Cu2SiSe3 in Cc, Al on Si's site
functional: ML-r2SCAN with HSE06 band edges
remark: further charges may be stable
charge-state transition level (0/1−) referenced to the VBM: 0.04 eV

Ba3Cu3Sb2Te5S7 in Cc, vacancy on the copper sublattice
functional: ML-DD-RSH-CAM
remark: further charges may be stable
charge-state transition level (0/1−) referenced to the VBM: 0.23 eV

KHfS2F in P2_1/m, vacancy on the potassium sublattice
functional: ML-r2SCAN with HSE06 band edges
remark: further charges may be stable
charge-state transition level (0/1−) referenced to the VBM: 0.52 eV

Zr2N2Se in P6_3/mmc, zirconium-site niobium
functional: ML-r2SCAN with HSE06 band edges
remark: further charges may be stable
charge-state transition level (0/1−) referenced to the VBM: 1.49 eV

Cu2CdGeSe2S2 in Fmm2, Al on Ge's site
functional: ML-r2SCAN with HSE06 band edges
remark: further charges may be stable
charge-state transition level (0/1−) referenced to the VBM: 0.03 eV

MnMg3(CO3)4 in R32, O vacancy
functional: ML-HSE06
remark: further charges may be stable
charge-state transition level (0/1−) referenced to the VBM: 5.42 eV

dithulium trisulfide in P6_3/mcm, thulium-site fluorine
functional: ML-r2SCAN with HSE06 band edges
remark: further charges may be stable; 4f levels left out
charge-state transition level (0/1−) referenced to the VBM: 0.96 eV

BaMgBiF in P4/nmm, Gd on Bi's site
functional: ML-r2SCAN+rVV10 with HSE06 band edges
remark: further charges may be stable; 4f levels left out
charge-state transition level (0/1−) referenced to the VBM: 1.10 eV

BaGeTeO6 in P312, Cr on Ge's site
functional: ML-HSE06
remark: further charges may be stable
charge-state transition level (0/1−) referenced to the VBM: 2.66 eV

Ba3Y2P4 in C2/c, barium-site potassium
functional: ML-r2SCAN+rVV10 with HSE06 band edges
remark: further charges may be stable
charge-state transition level (0/1−) referenced to the VBM: 0.10 eV

Sc3GaO6 in R-3, oxygen-site sulfur
functional: ML-r2SCAN with HSE06 band edges
remark: further charges may be stable
charge-state transition level (0/1−) referenced to the VBM: 5.60 eV

InNaPdSe3 in P2_12_12_1, vacancy on the sodium sublattice
functional: ML-r2SCAN with HSE06 band edges
remark: further charges may be stable
charge-state transition level (0/1−) referenced to the VBM: 0.23 eV

dithallium tritelluride in Fdd2, vacancy on the thallium sublattice
functional: ML-r2SCAN with HSE06 band edges
remark: further charges may be stable
charge-state transition level (0/1−) referenced to the VBM: 0.04 eV

BaGa4O7 in Pmn2_1, gallium-site palladium
functional: ML-r2SCAN with HSE06 band edges
remark: further charges may be stable
charge-state transition level (0/1−) referenced to the VBM: 2.81 eV

Ag2SnSe2S in Cmc2_1, selenium-site nitrogen
functional: ML-r2SCAN+rVV10 with HSE06 band edges
remark: further charges may be stable
charge-state transition level (0/1−) referenced to the VBM: 0.40 eV

V2O3(SeO3)2 in P21/c, Si on V's site
functional: ML-DD-RSH-CAM
remark: further charges may be stable
charge-state transition level (0/1−) referenced to the VBM: 2.43 eV